Machine-learning estimates, not calculations

Fm-3m ThSe(100) on P63/mmc SrCuAs(10-10) by ML-r2SCAN+rVV10 (remark: this method failed a lab check: work of separation) => ideal work of separation 1.03 J m-2
tetragonal FeNi (100)/cubic LaMg<sub>2</sub> (100) by ML-r2SCAN+rVV10 => ideal work of separation 3.02 J m-2
α-Ti<sub>3</sub>AlC<sub>2</sub> (0001)/cubic HfRu (111) by ML-r2SCAN+rVV10 => ideal work of separation 4.59 J m-2
cubic Fe (111)/bcc W (110) by ML-r2SCAN+rVV10 => ideal work of separation 4.74 J m-2
hexagonal WC (10-11)/rhombohedral As (0001) by ML-r2SCAN+rVV10 => ideal work of separation 2.14 J m-2
P4/mmm CoPt(100) on P4/nmm CuMnAs(100) by ML-r2SCAN+rVV10 => ideal work of separation 3.57 J m-2
bcc Nb (110)/tetragonal MnIr (112) by ML-r2SCAN+rVV10 => ideal work of separation 4.57 J m-2
K2PtCl4(201)/Ca2GeO4(100) interface by ML-r2SCAN+rVV10 => ideal work of separation 0.49 J m-2
L12 CuAu<sub>3</sub> (100)/cubic TiC (100) by ML-r2SCAN+rVV10 => ideal work of separation 2.54 J m-2
Ir(111) on RuSi(110) (caesium chloride structure) by ML-r2SCAN+rVV10 (remark: this method has passed no lab check, and failed one on pairs that react) => ideal work of separation 4.51 J m-2
cubic NaF (100)/monoclinic TaON (100) by ML-r2SCAN+rVV10 => ideal work of separation 0.35 J m-2
Pm-3m Ti3AlC(100) on Pbcn FeAl3Si2(001) by ML-r2SCAN+rVV10 => ideal work of separation 3.64 J m-2